Output of a DFT surrogate

Calculations on Li4MgZn2Se5 (P-4m2) with ML-r²SCAN yield a shear modulus of 25.0 GPa. Calculations on trigonal Br₆Cd₂Mn (P3̄1m, trigonal) with ML-r2SCAN+U+rVV10 yield a shear modulus of 10.7 GPa. Calculations on BaB2O4 (R-3c) with ML-r2SCAN+rVV10 yield a shear modulus of 15.7 GPa. With ML-r²SCAN, we obtain for hexagonal AlAuCo₂Gd₂Pt₄ (P6̄2m, hexagonal) a shear modulus of 52 GPa. Calculations on cubic CrMn₆Ni₂Te₁₈ (P4̄3n, cubic) with ML-r2SCAN+rVV10 yield a shear modulus of 17.7 GPa. With ML-r²SCAN, we obtain for monoclinic Ho₃LaTe₆ (P2₁/m, monoclinic) a shear modulus of 23.0 GPa. Calculations on CsNpPuO6 (C2/m) with ML-r2SCAN+U yield a shear modulus of 27.1 GPa. Calculations on orthorhombic Al₂Se₄Sr (Cccm, orthorhombic) with ML-r2SCAN+rVV10 yield a shear modulus of 22.6 GPa. Calculations on Ta7Ag12AsSF54 (R-3) with ML-r²SCAN yield a shear modulus of 6.7 GPa. With ML-r²SCAN, we obtain for Al5Cr3Pt16 (Imm2) a shear modulus of 86 GPa. With ML-r²SCAN, we obtain for tetragonal CdCl₄Cu₂ (P4̄2m, tetragonal) a shear modulus of 8.0 GPa. Calculations on tetragonal O₄PtTe₂Zn (I4̄m2, tetragonal) with ML-r²SCAN yield a shear modulus of 24.6 GPa.